Cs<sub>5</sub>BrH<sub>4</sub> in C2/m, monoclinic
functional: ML-r²SCAN+rVV10 shifted to the HSE06 gap
Abbe number (ν<sub>d</sub>): 19

HfS<sub>3</sub>(001) on top of NaMgF<sub>3</sub>(001)
functional: ML-r²SCAN+rVV10
shortest interatomic distance across the interface: 3.0 angstrom

CdBeTe<sub>2</sub> in I-42d, tetragonal, selenium at the tellurium position (Se<sub>Te</sub>), growth conditions giving the lowest defect formation energy
functional: ML-r²SCAN+rVV10 with HSE06 band edges
remark: further charges may be stable
formation energy at the VBM for charge state +1: 0.7 eV

Na(110)/HfSiO<sub>4</sub>(110) stack
functional: ML-r²SCAN+rVV10 with HSE06 band edges
remark: this method failed a lab check
E<sub>F</sub> − E<sub>v</sub> at the interface: 5.8 eV